Estimated by a model fitted to DFT

Within estimated HSE06, P on C's site next to a vacancy of C in 4H-SiC (remark: shallow levels aren't counted) is found to have a position of the +3/+1 level above the VBM of 1.09 eV.
Within ML-HSE06, a missing O atom next to an extra, interstitial K atom in α-quartz SiO2 is found to have a pair binding energy (v_O(0) + K_i(+1) → v_O–K_i(+1)) of 0.15 eV.
Substitutional Cl on the N sublattice diffusing with a N vacancy carrying total charge -1 in AlN in P63mc (wurtzite) was studied in surrogate r2SCAN, where its migration barrier equals 5 eV.
Substitutional Ni on the In sublattice diffusing with a In vacancy in the -2 charge state in InP (zinc-blende) was studied in estimated r2SCAN, where its rate-limiting migration barrier equals 1.9 eV.
The Li_Al-Mn_Al pair in alpha-Al2O3 was studied in estimated HSE06, where its charge-conserving binding energy for Li_Al(0) + Mn_Al(+1) → Li_Al–Mn_Al(+1) equals 1.28 eV.
A Ge_Ga substitution paired with a Cu atom at an interstitial site in β-Ga2O3 was studied in ML-estimated HSE06 (remark: shallow levels aren't counted), where its transition level above valence band (+2/0) equals 3.64 eV.
The +2 state of Zn on interstitial sites in C (diamond-cubic) was studied in ML-predicted r2SCAN, where its long-range migration barrier equals 1.31 eV.
A single Sb atom replacing B directly beside the O_N substitutional defect in cubic BN was studied in ML-HSE06, where its binding energy (positive if they attract) (Fermi level at the valence band's top) equals -1.83 eV.